Estimates from a network trained on simulations for real and hypothetical materials (not calculations).

When Pm-3m ThRh3(100) on Fd-3m ZnCr2O4(100) is calculated with ML-r2SCAN+rVV10 with HSE06 band edges (remark: this method failed a lab check), the barrier height ΦBn is 2.13 eV.

When a film of cubic PrH2(111) on cubic antiperovskite Sr3BiN(110) is calculated with ML-r2SCAN+rVV10 with HSE06 band edges (remark: this method failed a lab check; 4f levels left out), the barrier height ΦBn is 0.54 eV.

When a film of hexagonal NdGa2(0001) on cubic Ag2O(100) is calculated with ML-r2SCAN+rVV10 with HSE06 band edges (remark: this method failed a lab check; 4f levels left out), the barrier height ΦBn is -0.22 eV.

We ran ML-r2SCAN+rVV10 with HSE06 band edges on Pm-3m ScAl3(100) on R-3m Bi2Te3(0001) (remark: this method failed a lab check) and found that its barrier height ΦBn is -0.79 eV.

When a film of orthorhombic Mo2C(010) on tetragonal SnF4(001) is calculated with ML-r2SCAN+rVV10 with HSE06 band edges (remark: this method failed a lab check), the barrier height ΦBn is 0.15 eV.

When a film of hexagonal Hf5Ge3(10-10) on cubic TiNiSn(110) is calculated with ML-r2SCAN+rVV10 with HSE06 band edges (remark: this method failed a lab check), the barrier height ΦBn is 0.10 eV.

We ran ML-r2SCAN+rVV10 with HSE06 band edges on a film of tetragonal Ta3B2(110) on tetragonal LaCuOSe(100) (remark: this method failed a lab check) and found that its barrier height ΦBn is 1.15 eV.

We ran ML-r2SCAN+rVV10 with HSE06 band edges on a film of 3C-Ag(111) on tetragonal Zr3GeO8(101) (remark: this method failed a lab check) and found that its barrier height ΦBn is 2.34 eV.

We ran ML-r2SCAN+rVV10 with HSE06 band edges on a film of L12 ScRh3(100) on tetragonal La2O2Te(102) (remark: this method failed a lab check) and found that its barrier height ΦBn is 1.45 eV.

When Fm-3m Cu(100) on F-43m InP(100) is calculated with ML-r2SCAN+rVV10 with HSE06 band edges (remark: this method failed a lab check), the barrier height ΦBn is 0.60 eV.

When Pnma ZrPtGe(101) on Pmc21 InGaN2(010) [wurtzite (10-10)] is calculated with ML-r2SCAN+rVV10 with HSE06 band edges (remark: this method failed a lab check), the barrier height ΦBn is -0.07 eV.

We ran ML-r2SCAN+rVV10 with HSE06 band edges on Pmmn Cu3Ge(100) on Pmn21 Cu2CdSiSe4(110) (remark: this method failed a lab check) and found that its barrier height ΦBn is 0.64 eV.

We ran ML-r2SCAN+rVV10 with HSE06 band edges on a film of monoclinic HfTe3(001) on cubic HfPdSn(100) (remark: this method failed a lab check) and found that its barrier height ΦBn is 0.26 eV.

We ran ML-r2SCAN+rVV10 with HSE06 band edges on a film of hexagonal C(0001) on rhombohedral GeTe(11-20) (remark: this method failed a lab check) and found that its barrier height ΦBn is 0.49 eV.

We ran ML-r2SCAN+rVV10 with HSE06 band edges on a film of cubic Ca(110) on antiferroelectric PbZrO3(001) (remark: this method failed a lab check) and found that its barrier height ΦBn is -0.08 eV.

When a film of cubic ScSb(100) on monoclinic ScTaO4(010) is calculated with ML-r2SCAN+rVV10 with HSE06 band edges (remark: this method failed a lab check), the barrier height ΦBn is 1.09 eV.